titanium nitride (001)/lithium gallate (100) interface / ML-r2SCAN+rVV10 with HSE06 band edges / n-type Schottky barrier height 1.07 eV
In0.625Al0.375As/In0.375Ga0.625As heterojunction on GaAs(001) / ML-HSE06 with spin–orbit coupling (remark: this method failed a lab check) / electron barrier from In0.625Al0.375As into In0.375Ga0.625As -0.28 eV
Co3ZnN in Pm-3m, Co and Zn on each other's sites, charge: 0 / ML-r2SCAN / ΔE for site exchange of a nearby atom pair 1.69 eV
non-crystalline (SiO2)0.524(WO3)0.332(Na2O)0.07(MgO)0.075 / ML-r2SCAN (remark: a learned potential made the glass) / DC dielectric constant 6.25
CuIn2PS2 in I-4m2, C-on-P substitution / ML-r2SCAN with HSE06 band edges (remark: further charges may be stable) / acceptor ionization energy (0/−) 0.05 eV
Fm-3m Cu(110) on Cmc21 Si2N2O(110) / ML-r2SCAN+rVV10 with HSE06 band edges (remark: this method failed a lab check) / n-type Schottky barrier height 4.02 eV
non-crystalline Sb29Te8Se63 / ML-r2SCAN with HSE06's shift (remark: a learned potential made the glass; this method failed a lab check) / estimated optical gap E_opt from Tauc extrapolation 1.08 eV
non-crystalline Ge27Sb18Se55 / ML-r2SCAN with HSE06's shift (remark: a learned potential made the glass; this method failed a lab check) / estimated optical gap E_opt from Tauc extrapolation 1.10 eV
Te2InSb3 in P21/m / ML-r2SCAN+rVV10 / estimated bandgap 0.00 eV
indium(101)/rutile-type germanium dioxide (101) interface / ML-r2SCAN+rVV10 with HSE06 band edges / n-type Schottky barrier height 0.54 eV
F-43m ZnS(110) on Pnma SrRuO3(010) / ML-r2SCAN+rVV10 (remark: this method failed a lab check) / interfacial work of separation 1.14 J m⁻²
non-crystalline Ga0.59Ti0.41O1.438N0.178 / an ML model of a learned potential / volumetric mass density 4.42 g/cm3
Ga8Tl2Y5 in P-6m2 / ML-r2SCAN / bulk elastic modulus 74 GPa
(101)-oriented Ag2RhZn5 surface in I4/mmm / ML-r2SCAN / vacuum work function 4.26 eV
antimony(0001)/magnesium gallate (001) interface / ML-r2SCAN+rVV10 (remark: this method failed a lab check) / interfacial work of separation 0.36 J m⁻²
CaFeN2Sr in C2/m / ML-r2SCAN and HSE06 / high-frequency relative permittivity 6.02